Surrogate-model predictions

{"formula": "C2/m Lu2Si2O7(110) on P-3m1 Cs2PtC2(11-20)", "xc": "ML-estimated r²SCAN+rVV10", "ideal work of separation (W_sep) [J/m²]": 0.61}
{"formula": "Sc(0001) on BiOCl(001) (matlockite structure)", "xc": "ML-estimated r²SCAN+rVV10", "remark": "this method failed a lab check: a work of adhesion's change between two substrates", "separation work [J/m²]": 1.69}
{"formula": "Pm-3m TbZn(100) on Pnma CoB(210)", "xc": "ML-estimated r²SCAN+rVV10", "ideal work of separation (W_sep) [J/m²]": 3.6}
{"formula": "MoSi2(101) grown on Sn(100)", "xc": "ML-estimated r²SCAN+rVV10", "ideal work of separation (W_sep) [J/m²]": 1.76}
{"formula": "YZn(100) grown on TaO2(100)", "xc": "ML-estimated r²SCAN+rVV10", "ideal work of separation (W_sep) [J/m²]": 2.17}
{"formula": "TmAu(111) grown on MoSe2(0001)", "xc": "ML-estimated r²SCAN+rVV10", "remark": "this method failed a lab check: work of separation", "ideal work of separation (W_sep) [J/m²]": 1.27}
{"formula": "Pd2Si(11-21) grown on Fe4N(111)", "xc": "ML-estimated r²SCAN+rVV10", "ideal work of separation (W_sep) [J/m²]": 3.7}
{"formula": "HfGeTe4(010) grown on SrF2(110)", "xc": "ML-estimated r²SCAN+rVV10", "ideal work of separation (W_sep) [J/m²]": 0.21}
{"formula": "Cu3Ge(001) grown on Ti2GaC(0001)", "xc": "ML-estimated r²SCAN+rVV10", "ideal work of separation (W_sep) [J/m²]": 4.09}
{"formula": "NbC(100) grown on ZnSb2O6(100)", "xc": "ML-estimated r²SCAN+rVV10", "remark": "this method failed a lab check: work of separation", "ideal work of separation (W_sep) [J/m²]": 1.96}
{"formula": "Mo2GaC(0001) grown on CaMg2As2(0001)", "xc": "ML-estimated r²SCAN+rVV10", "remark": "this method failed a lab check: work of separation", "ideal work of separation (W_sep) [J/m²]": 2}
{"formula": "Cmcm TiSi2(001) on P-4m2 Si3Ge(210) [diamond structure (310)]", "xc": "ML-estimated r²SCAN+rVV10", "remark": "this method failed a lab check: work of separation", "ideal work of separation (W_sep) [J/m²]": 1.96}
{"formula": "Ba2ZrS4(001) grown on NaYS2(10-14)", "xc": "ML-estimated r²SCAN+rVV10", "ideal work of separation (W_sep) [J/m²]": 0.57}
{"formula": "Al(111) grown on PdGa(100)", "xc": "ML-estimated r²SCAN+rVV10", "ideal work of separation (W_sep) [J/m²]": 2.25}
{"formula": "Nb5Te4(100) grown on GaGeTe(0001)", "xc": "ML-estimated r²SCAN+rVV10", "remark": "this method failed a lab check: work of separation", "ideal work of separation (W_sep) [J/m²]": 0.2}
{"formula": "Cu2ZnSnS4(001) grown on La2Sn2O7(100)", "xc": "ML-estimated r²SCAN+rVV10", "ideal work of separation (W_sep) [J/m²]": 2.21}
{"formula": "Ti2N(111) grown on SrAg5(10-10)", "xc": "ML-estimated r²SCAN+rVV10", "ideal work of separation (W_sep) [J/m²]": 2.3}
{"formula": "I4/mmm HfH2(101) on Pnma BaBr2(001)", "xc": "ML-estimated r²SCAN+rVV10", "remark": "this method failed a lab check: work of separation", "ideal work of separation (W_sep) [J/m²]": 0.43}
{"formula": "MnPd(101) grown on TlF(001)", "xc": "ML-estimated r²SCAN+rVV10", "remark": "this method failed a lab check: work of separation", "ideal work of separation (W_sep) [J/m²]": 0.95}
{"formula": "Sc(0001) on W-terminated W2B(001)", "xc": "ML-estimated r²SCAN+rVV10", "remark": "this method has passed no lab check, and failed one on pairs that react", "separation work [J/m²]": 4.54}
{"formula": "I4/mmm Pt2Si(101) on Pm-3n W(100)", "xc": "ML-estimated r²SCAN+rVV10", "ideal work of separation (W_sep) [J/m²]": 4.26}
{"formula": "Pa-3 PdAs2(110) on Fd-3m Bi2Ru2O7(110)", "xc": "ML-estimated r²SCAN+rVV10", "ideal work of separation (W_sep) [J/m²]": 1.28}
{"formula": "P63/mmc PtSb(10-10) on Fm-3m Rh(110)", "xc": "ML-estimated r²SCAN+rVV10", "ideal work of separation (W_sep) [J/m²]": 2.97}
{"formula": "YSe(100) grown on YZn(100)", "xc": "ML-estimated r²SCAN+rVV10", "ideal work of separation (W_sep) [J/m²]": 1.34}
{"formula": "PdSi(101) grown on In(101)", "xc": "ML-estimated r²SCAN+rVV10", "ideal work of separation (W_sep) [J/m²]": 1.69}
{"formula": "ZnAl2S4(111) grown on RbNdS2(0001)", "xc": "ML-estimated r²SCAN+rVV10", "ideal work of separation (W_sep) [J/m²]": 0.77}
{"formula": "Ru(10-11) grown on Nb3Si(100)", "xc": "ML-estimated r²SCAN+rVV10", "ideal work of separation (W_sep) [J/m²]": 5.13}
{"formula": "BeS(111)A grown on PbI2(0001)", "xc": "ML-estimated r²SCAN+rVV10", "ideal work of separation (W_sep) [J/m²]": 0.25}
{"formula": "P63/mmc AuSn(10-10) on P63/mmc GaSe(0001)", "xc": "ML-estimated r²SCAN+rVV10", "remark": "this method failed a lab check: work of separation", "ideal work of separation (W_sep) [J/m²]": 0.28}
{"formula": "cubic TaN(100) grown on LaOBr(001)", "xc": "ML-estimated r²SCAN+rVV10", "remark": "this method failed a lab check: work of separation", "ideal work of separation (W_sep) [J/m²]": 0.47}
{"formula": "NiAl(110) grown on Co2AlSi2(0001)", "xc": "ML-estimated r²SCAN+rVV10", "ideal work of separation (W_sep) [J/m²]": 2.72}
{"formula": "PdSb2(100) grown on Pd3Sn(100)", "xc": "ML-estimated r²SCAN+rVV10", "ideal work of separation (W_sep) [J/m²]": 2.66}